Estimates, from a fitted model

For each compound: ML-estimated Debye temperature [K]; ML-estimated heat of formation [eV/atom]; ML-estimated thermal conductivity λ [W/(cm K)]; ML-estimated Youngs modulus [GPa]
Tl2Au3 | 127, -0.05, 0.24, 48.6
As2CaV2 (I4/mmm, No. 139) | 308, -0.78, 0.048, 115
Cu4LuSc | 286, -0.27, 0.39, 106
K6Lu2Si3O12 | 391, -3.0, 0.019, 92
As1.43Ge0.15Se0.39Zr (P4/nmm, No. 129) | 341, -1.1, 0.042, 144
As2LaPt2 | 236, -1.0, 0.13, 123
Al2GdTi5 | 384, -0.31, 0.10, 134
BiCo (P21, No. 4) | 234, 0.10, 0.13, 132
BSSc2 | 580, -1.4, 0.24, 186
In2FeTe4 | 172, -0.33, 0.017, 39.6
MgPRh | 356, -0.79, 0.10, 151
Ba0.92Ni4Sb3.33Sn8.67 | 259, -0.33, 0.19, 105
Co4SiSm | 380, -0.40, 0.14, 173
Ca2Sn5Sr2Zr3 | 245, -0.62, 0.032, 81
CoPd2Sn (I4/mmm, No. 139) | 279, -0.35, 0.39, 145
Hg2K3 | 103, -0.19, 0.079, 8.7
Au2Mo4Te8 | 151, -0.26, 0.015, 49.6
BaBiPt | 154, -0.9, 0.062, 58
CdGe6Mn6 | 415, -0.12, 0.044, 175
SrCu2Sb0.2As1.8 | 238, -0.59, 0.13, 72
Ir0.58Rh0.342Yb0.018Se2 | 235, -0.46, 0.030, 113
Ag2CdOsO6 | 215, -0.80, 0.014, 52
As4LaSn12 | 207, -0.23, 0.08, 70
Pb2S3(AsO)2 | 193, -0.74, 0.009, 44.6
Mn3Ga0.38Ge6.62 | 378, -0.08, 0.08, 141
Lu0.53Er0.47VS4 | 258, -1.4, 0.021, 58
Co0.35Cu0.65Pt3 | 274, -0.08, 0.45, 219
Ga4GdPt | 271, -0.68, 0.21, 124
Ni2PbW | 192, 0.11, 0.15, 120
MgZn0.9Mn5.1Sn6 | 297, -0.09, 0.09, 107
Co4Sc5 | 323, -0.34, 0.037, 88
BaTa2O6 | 394, -3.2, 0.025, 190